Estimates only: a machine-learned model predicted what each named method would give, and no value below is a calculation or measurement. Some random noise has been added.

In ML-HSE06, the pair binding energy (neutral charge states, negative if unbound) associated with carbon occupying one Se site with an extra fluorine atom on the monolayer as its nearest neighbour in single-layer MoSe2 is about 2.9 eV.
The predicted complex binding energy (positive if bound) for neutral defects for the Zr interstitial adjacent to the Ta interstitial in 3C-silicon carbide (No. 216), using ML-HSE06, is 3.4 eV.
The association energy (neutral defects, isolated defects minus complex) that ML-HSE06 assigns to a pair made of a Cd vacancy defect and substitutional Ge on the Cd site in CdTe is 1.7 eV.
The table lists the ML-HSE06 binding energy E<sub>b</sub> (positive means attraction) for neutral defects for Bi on B's site next to interstitial W in h-BN (P63/mmc) as 1.3 eV.
The ML-HSE06 prediction for the complex binding energy (neutral pair from neutral constituents, positive if bound) of the Co–Fe complex (Co_i–Fe_Zn) in wurtzite ZnO (P6_3mc, No. 186) is about 1.9 eV.
For reference, the ML-HSE06 E_bind for neutral defects (positive if bound) for Sc on Ga's site next to interstitial Zr in zinc-blende GaSb (F-43m) is 1.01 eV.
Estimated binding energy (positive if they attract) (between neutral defects) for Sc on Ga's site next to interstitial Co in zinc-blende GaSb (F-43m) (ML-HSE06): 0.84 eV.
For a system consisting of the Vac$_\text{P}$–Al$_\text{i}$ center in ZB indium phosphide, the ML-HSE06 E$_{bind}$ (positive if bound) for neutral pair from neutral constituents is about 3.1 eV.
The short answer is that the ML-HSE06 E$_{bind}$ (energy released on pairing) for neutral pair from neutral constituents for a pair made of arsenic incorporated on the oxygen sublattice and the iron interstitial ($\mathrm{As_{O}}$–$\mathrm{Fe_{i}}$) in cubic scandium(III) oxide (Ia-3, cubic) is about 3.42 eV.
Next is the O-H pair (O_i–H_i) in rhombohedral perovskite LaAlO3, where ML-HSE06 puts the pairing energy (isolated defects minus complex) for neutral pair from neutral constituents at about 3.80 eV.
Going by ML-HSE06, the pair binding energy (neutral defects, energy cost of separating the pair) for silver in an interstitial position adjacent to manganese in an interstitial position in ceria (CeO$_{2}$) should be 0.76 eV.
System: a Sb–La defect pair (SbTe–LaCd) in zincblende cadmium telluride; functional: ML-HSE06; pair binding energy (energy released on pairing) for neutral defects: about 1.5 eV.
Question: For a pair made of a Cu monovacancy and a Bi dopant on a Cu site in cuprite cuprous oxide, what is the pairing energy (neutral pair from neutral constituents, energy released on pairing) in ML-HSE06? Answer: 2.4 eV.
The table lists the ML-HSE06 complex binding energy for neutral pair from neutral constituents (positive if bound) for a defect pair of a beryllium-on-yttrium substitution and interstitial tantalum (Be_Y–Taᵢ) in cubic yttrium sesquioxide (Ia3̄) as 6.83 eV.
The entry for the N-Cl pair (NS–ClS) in zinc-blende ZnS records the ML-HSE06 E$_b$ for neutral defects (energy cost of separating the pair) as 3.2 eV.
Using ML-HSE06, we find that the pair binding strength (energy by which the neutral pair lies below its separate neutral constituents) for the nearest-neighbour pair of one palladium atom adsorbed on the sheet and the aluminum adatom in single-layer WSe2 is 2.49 eV.
